Machine-learning estimates, not calculations

Within ML-estimated r2SCAN+rVV10, tetragonal YSi₂ (103) on top of tetragonal MnGa (001) is found to have a work of separation of 3.3 J/m².